Machine-learning estimates, not calculations

{"compound": "Zr(0001) coating on C54-type TiSi₂(010)", "method": "ML-r2SCAN+rVV10", "remark": "this method has passed no lab check, and failed one on pairs that react", "W_sep [J m-2]": 3.74}